Learned estimates of DFT results for known or invented materials (not calculations)

orthorhombic C₆N₂Te₂S₂F₂ [Pca2₁] | ML-HSE06 hybrid DFT | predicted energy band gap: 1.8 eV
56.5TiO₂–17.6Nb₂O₅–25.9SiO₂ glass (mol%) | ML-r²SCAN+rVV10 (remark: a learned potential made the glass) | Young's modulus: 85 GPa
triclinic Pr₃AlGe₂As₈Se₂₀ [P-1] | ML-r2SCAN meta-GGA | bulk modulus B: 19 GPa
cubic K₂MgPuO₆ [Fm-3m], O vacancy (V_O) | ML-r²SCAN with HSE06 band edges (remark: further charges may be stable) | donor level (1+/0) above Ev: 1.6 eV